Rough figures, taken from calculations and perturbed at random.

Here the association energy (isolated defects minus complex) for neutral defects for the Mg_{Hf}–H_{i} pair in monoclinic ordered Hf0.5Zr0.5O2 (Pc, No. 7, alloy with ordered site occupancy) (remark: the host may rearrange around Mg_Hf(0)) is given by approximate HSE06 as 4.81 eV.
Turning to the Ca_{Al}–N_{O} pair in alpha-alumina (R-3c, No. 167) (remark: Ca_Al–N_O(+5) may not be converged; N_O(+4) may not be converged), the approximate HSE06 association energy (isolated defects minus complex) for Fermi level at the valence band maximum amounts to about 2.02 eV.
In the approximate r2SCAN (VASP, relaxed, k points: 4) description of the a-Ti0.33Si0.67/Si interface (sample 4) with C in a cavity of the amorphous film (site 1, no adjacent atoms), the bulk-to-site segregation energy is -0.04 eV.
As for the Mn–vacancy pair moving on the Al sublattice in cubic aluminum (Fm-3m, No. 225, fcc), the vacancy formation energy with approximate r2SCAN comes out at 0.9 eV.
Next is a F-43m ZnS (100)/Fdd2 TiP2S6 (100) heterostructure, where approximate r2SCAN+rVV10 with HSE06 band edges puts the conduction band offset ΔEc (positive if lower in the substrate) at 3.00 eV.
The approximate HSE06 + SOC functional places the change in electron Schottky barrier height for substitutional B on Si site 3 of plane 3, with 4 Si nearest neighbors, in sample 6 of an amorphous Ti0.50Si0.50 contact to Si at about 0.57 eV.
